# ML estimates

Calculations on As13H23F3O3 (space group P1) with ML-r2SCAN+rVV10 yield a hole mass of 4.4 m_e.

Calculations on Sr2Sb2Se5 (space group P-3m1) with ML-r2SCAN+rVV10 yield a hole mass of 0.54 m_e.

With ML-r2SCAN+rVV10, we obtain for Ba3As2 (space group R-3c) a hole mass of 1.61 m_e.

With ML-DFT-r2SCAN, we obtain for SrCa3Sn2 (space group Pmc21) a hole mass of 0.49 m_e.

Calculations on RbCdB3O6 (space group C2/c) with ML-DFT-r2SCAN yield a hole mass of 3.9 m_e.

Calculations on NaSrTiBr6 (space group Cc) with ML-r2SCAN+U+rVV10 yield a hole mass of 12.0 m_e.

With ML-DFT-r2SCAN, we obtain for B7AsO12 (space group P3_1) a hole mass of 6.0 m_e.

With ML-r2SCAN+U+rVV10, we obtain for C10H18MnN4O10 (space group C2/m) a hole mass of 19.8 m_e.

Calculations on RbSc3Ta2Te2O16 (space group P-3) with ML-r2SCAN+rVV10 yield a hole mass of 7.3 m_e.

Calculations on Sr2YLi3O6 (space group P4/mmm) with ML-DFT-r2SCAN yield a hole mass of 1.88 m_e.

With ML-DFT-r2SCAN, we obtain for Na3La2(BO3)3 (space group Amm2) a hole mass of 3.12 m_e.

With ML-DFT-r2SCAN, we obtain for KAg7S4 (space group C2/m) a hole mass of 0.64 m_e.

With ML-r2SCAN+rVV10, we obtain for Sc3Ag3Se2S4 (space group P-3m1) a hole mass of 0.62 m_e.

With ML-DFT-r2SCAN, we obtain for Na9Li4Ag3F16 (space group Pm-3m) a hole mass of 4.0 m_e.

Calculations on CaGe2O5 (space group I4/mmm) with ML-HSE06 with spin-orbit coupling where it matters, averaged at 300 K, over all directions yield a mean hole mass in HSE06 of 2.39 mₑ.

Calculations on RbAuO2 (space group C2/m) with ML-r2SCAN+rVV10 yield a hole mass of 2.24 m_e.

With ML-DFT-r2SCAN, we obtain for DyAl2InCo2Cu2O8 (space group I-4) a hole mass of 6.5 m_e.

Calculations on RaTm2Se4 (space group Pnma) with ML-DFT-r2SCAN yield a hole mass of 0.73 m_e.

With ML-r2SCAN+rVV10, we obtain for BaCa2Te3 (space group P-3m1) a hole mass of 0.59 m_e.

Calculations on AgZnAsO4 (space group I-4) with ML-r2SCAN+U yield a hole mass of 4.5 m_e.

With ML-r2SCAN+rVV10, we obtain for Ca5Ge2P6 (space group Cc) a hole mass of 0.64 m_e.

Calculations on CaCdHf2O6 (space group Pmc2_1) with ML-DFT-r2SCAN yield a hole mass of 3.7 m_e.

With ML-r2SCAN+rVV10, we obtain for Sr4SBr6 (space group P4_2/nmc) a hole mass of 4.5 m_e.

With ML-r2SCAN+rVV10, we obtain for Ca5CdBr12 (space group C2/m) a hole mass of 2.70 m_e.